Estimated by a model fitted to DFT

| Crystal | Method | Interfacial work of separation [J/m2] |
|---|---|---|
| B2 PrCd(100)/body-centered cubic Mo(111) interface | ML-estimated r²SCAN+rVV10 | 3.4 |